Estimates, from a fitted model

The ML-estimated volume per atom V₀ of V0.24Nb1.76SN has a value of 13.51 Å³. Does anyone have the ML-estimated band gap of Ba8La2Co2B8O25 handy?
It's 2.92 eV.